Surrogate-model predictions

Crystal & Method & Remark & W$_{sep}$ [J m-2] \\
\hline
Nb$_3$Au(111) [Pm$\bar{3}$n]/MoO$_2$(100) [P4$_2$/mnm] & estimated r2SCAN+rVV10 & - & 3.1 \\
I4/m Ti5Te4(110) on I-42d AgInSe2(103) & estimated r2SCAN+rVV10 & this method failed a lab check: work of separation & 0.6 \\
ZrSe$_3$(001) [P2$_1$/m]/KBr(110) [Fm$\bar{3}$m] & estimated r2SCAN+rVV10 & - & 0.2 \\
Pbca HfO2(010) on Fd-3m C(110) & estimated r2SCAN+rVV10 & - & 2.5 \\
Nb$_3$Au(100) [Pm$\bar{3}$n]/Nb$_3$Te(100) [Pm$\bar{3}$n] & estimated r2SCAN+rVV10 & - & 4.7 \\
YSe(100) [Fm$\bar{3}$m]/TaB$_2$(0001) [P6/mmm] & estimated r2SCAN+rVV10 & - & 2.7 \\
GeO$_2$(100) (rutile structure)/Al(001) interface & estimated r2SCAN+rVV10 & this method failed a lab check: a work of adhesion's change between two substrates & 1.9 \\
Ti$_8$Se$_3$(001) [C2/m]/Co$_2$MnGe(110) [Fm$\bar{3}$m] & estimated r2SCAN+rVV10 & - & 3.4 \\
FeCo(110) [Pm$\bar{3}$m]/BiOI(001) [P4/nmm] & estimated r2SCAN+rVV10 & this method failed a lab check: work of separation & 0.8 \\
VB(010) [Cmcm]/CrO$_2$(100) [P4$_2$/mnm] & estimated r2SCAN+rVV10 & - & 3.8 \\
Cu$_3$TaTe$_4$(110) [P$\bar{4}$3m]/SrSnO$_3$(010) [Pnma] & estimated r2SCAN+rVV10 & - & 0.6 \\
Fe$_3$Al(110) [Fm$\bar{3}$m]/BaO(100) [Fm$\bar{3}$m] & estimated r2SCAN+rVV10 & this method failed a lab check: work of separation & 1.3 \\
Sb(0001) [R$\bar{3}$m]/Pt$_2$B(10$\bar{1}$0) [P6$_3$/mmc] & estimated r2SCAN+rVV10 & - & 1.2 \\
LaMg$_2$(110) [Fd$\bar{3}$m]/Sc$_2$O$_2$S(0001) [P6$_3$/mmc] & estimated r2SCAN+rVV10 & this method failed a lab check: work of separation & 1.1 \\
Fd-3m TiW(110) [bcc (110)] on Cc Cu2SiSe3(010) & estimated r2SCAN+rVV10 & this method failed a lab check: work of separation & 3 \\
Pt(001) on MgAl2O4(001) (spinel structure) & estimated r2SCAN+rVV10 & this method failed a lab check: a work of adhesion's change between two substrates & 1.1 \\
PrPt$_2$(100) [Fd$\bar{3}$m]/TaGe$_2$(10$\bar{1}$1) [P6$_2$22] & estimated r2SCAN+rVV10 & - & 3.1 \\
PtSi(101) [Pnma]/CsF(110) [Fm$\bar{3}$m] & estimated r2SCAN+rVV10 & this method failed a lab check: work of separation & 0.8 \\
Hf(10$\bar{1}$1) [P6$_3$/mmc]/Ta(110) [Im$\bar{3}$m] & estimated r2SCAN+rVV10 & - & 4.1 \\
Ta$_2$N(10$\bar{1}$0) [P$\bar{3}$1m]/InGaN$_2$(010) [Pmc2$_1$] [wurtzite (10-10)] & estimated r2SCAN+rVV10 & this method failed a lab check: work of separation & 3.1 \\
Pd$_{13}$Te$_3$(100) [Fd$\bar{3}$m]/Ti$_8$C$_5$(01$\bar{1}$2) [R$\bar{3}$m] & estimated r2SCAN+rVV10 & - & 4 \\
Sr$_2$Ru$_3$O$_{10}$(10$\bar{1}$) [C2/m]/LaCd(100) [Pm$\bar{3}$m] & estimated r2SCAN+rVV10 & - & 6.4 \\
Pd$_4$Se(001) [P$\bar{4}$2$_1$c]/YH$_2$(110) [Fm$\bar{3}$m] & estimated r2SCAN+rVV10 & - & 3.2 \\
KMgF$_3$(110) (cubic perovskite type)/Al$_3$Sc(111) interface & estimated r2SCAN+rVV10 & this method failed a lab check: a work of adhesion's change between two substrates & 0.5 \\
Nb(100) [Im$\bar{3}$m]/Fe$_2$B(001) [I4/mcm] & estimated r2SCAN+rVV10 & - & 4.7 \\
B-terminated ReB$_2$(0001) (rhenium diboride type)/Hf(0001) interface & estimated r2SCAN+rVV10 & this method has passed no lab check, and failed one on pairs that react & 5.1 \\
Be(10$\bar{1}$1) [P6$_3$/mmc]/Ga$_2$AsP(112) [P$\bar{4}$m2] [zincblende (110)] & estimated r2SCAN+rVV10 & this method failed a lab check: work of separation & 1.4 \\
NiS(02$\bar{2}$1) [R3m]/Ag$_2$O(110) [Pn$\bar{3}$m] & estimated r2SCAN+rVV10 & this method failed a lab check: work of separation & 1.3 \\
Ga(111) [Cmce]/Hf(0001) [P6$_3$/mmc] & estimated r2SCAN+rVV10 & - & 3.3 \\
Ru(10$\bar{1}$0) [P6$_3$/mmc]/Nb$_4$O$_5$(101) [P4$_2$/nmc] & estimated r2SCAN+rVV10 & - & 2.9 \\
Fm-3m AcH2(110) on P4/nmm BiOI(001) & estimated r2SCAN+rVV10 & this method failed a lab check: work of separation & 0.8 \\
MoP(0001) [P$\bar{6}$m2]/BaHBr(001) [P4/nmm] & estimated r2SCAN+rVV10 & this method failed a lab check: work of separation & 0.7 \\